Estimates, from a fitted model

ML-estimated mean atomic volume [Å³]
Hg$_3$K$_2$Se$_4$ | 28.9
AuAgS$_4$ | 20.8
Ba$_3$AsI$_3$ | 44.3
Ba2SrSbO6 [I4/m] | 15.98
FK$_2$O$_4$PSr | 15.49
NiInY [P-62m] | 20.1
Ca$_3$H$_2$MnSeF$_9$ | 13.59
AsVPbO$_6$ | 13.04